Approximate values: calculated results with some random noise added.

If approximate r2SCAN is used for Si on Y's site next to Si on Y's site in cubic Y2O3 (Ia-3) (remark: the host may rearrange around Si_Y–Si_Y(0)), the resulting association energy ((Si_Y-Si_Y)^{0} formed from Si_Y^{-1} + Si_Y^{+1}, energy released on pairing) is about 1.4 eV.
Based on approximate r2SCAN, the association energy ((Si_Al-H_i)^{0} formed from Si_Al^{+1} + H_i^{-1}, energy released on pairing) for Si on Al's site next to interstitial H in θ-Al2O3 (C2/m) is estimated at 0.65 eV.
Entry for the Si_N-V_N complex in beta-Si3N4: approximate PBE0 association energy ((Si_N-V_N)^{+3} formed from Si_N^{+2} + V_N^{+1}, energy released on pairing) = -0.2 eV.
According to approximate HSE06, the association energy (p-type limit, EF = Ev, energy released on pairing) for the Cl_S-V_S complex in 2H-WS2 equals about 0.0 eV.
For the Hf_Al-Mg_Al complex in wurtzite AlN (P63mc, No. 186), we find the approximate HSE06 association energy (EF = Ev + Eg/2, energy released on pairing) to be about 0.63 eV.
The approximate r2SCAN number for the association energy ((C_Si-O_C)^{+2} formed from C_Si^{0} + O_C^{+2}, energy released on pairing) of the C_Si-O_C complex in 3C-SiC is 1.3 eV.
The approximate r2SCAN result for the association energy ((Ge_In-Sn_In)^{+2} formed from Ge_In^{+1} + Sn_In^{+1}, energy released on pairing) of the Ge_In-Sn_In complex in c-In2O3 is about -0.05 eV.
Evaluating the association energy ((Ca_Zr-Sr_Zr)^{-2} formed from Ca_Zr^{-2} + Sr_Zr^{0}, energy released on pairing) for the Ca_Zr-Sr_Zr complex in baddeleyite (ZrO2) (remark: the host may rearrange around Ca_Zr–Sr_Zr(-2); the host may rearrange around Sr_Zr(0)) with approximate HSE06 gives about 1.0 eV.
This section concerns the Be_B-V_B complex in c-BN (remark: Be_B–v_B can rearrange into a lower defect), whose association energy ((Be_B-V_B)^{-1} formed from Be_B^{-1} + V_B^{0}, energy released on pairing) in approximate PBE0 is about -0.4 eV.
